Compound & Space group & System & Method & Remark & Result \\
\hline
Ni5Ga3 on Ge(001) & - & - & ML-r2SCAN meta-GGA & - & interfacial energy 0.87 J/m² \\
GaBN2 & Pm & - & ML-r2SCAN meta-GGA & - & estimated energy band gap 2.38 eV \\
amorphous Te0.57Se0.34As0.09 & - & - & ML-r2SCAN+rVV10 & a learned potential made the glass & Young's modulus (Y) 17.3 GPa \\
TiSi on top of AlN(0001) & - & - & ML-r2SCAN meta-GGA & - & interfacial energy 2.23 J/m² \\
Ta2O5(110)/Li(110) interface & - & - & ML-r2SCAN+rVV10 with HSE06 band edges & - & electron barrier height 0.51 eV \\
K2CdAg2Ge2Te8 & I-4 & - & ML-r2SCAN+rVV10 & - & electron effective mass m* 0.52 m₀ \\
Y6GeO12 & R-3 & - & ML-r2SCAN meta-GGA & - & bulk elastic modulus 159 GPa \\
amorphous Ga0.59Hf0.23Al0.18Ox & - & - & ML-r2SCAN+rVV10 & a learned potential made the glass & density 6.03 g/cc \\
Cd3MoN4 & I-42m & Mo interstitial & ML-HSE06 hybrid DFT & further charges may be stable & (+1/0) thermodynamic transition level above the valence band edge 1.91 eV \\
MgCd7Te8 & F-43m & Li at the Mg position & ML-r2SCAN+rVV10 with HSE06 band edges & further charges may be stable & (0/-1) thermodynamic transition level above the valence band edge 0.07 eV \\
Y5AuAl3 & P63/mcm & - & ML-r2SCAN meta-GGA & - & ωp 2.22 eV \\
amorphous Al0.53Si0.38Y0.09Ox & - & - & an ML model of a learned potential & - & density 2.83 g/cc \\
amorphous Si0.64Sc0.36Ox & - & - & ML-r2SCAN meta-GGA & a learned potential made the glass & energy of formation (E_form) -3.15 eV/atom \\
amorphous Zn41Sn33In26 oxide & - & - & ML-r2SCAN meta-GGA & a learned potential made the glass & εs 15.1 \\
SrHfGaAgGe & R3m & - & ML-r2SCAN meta-GGA & - & ωp 2.88 eV \\
CeTeS & R3m & - & ML-HSE06+D3 & - & estimated energy band gap 0.41 eV \\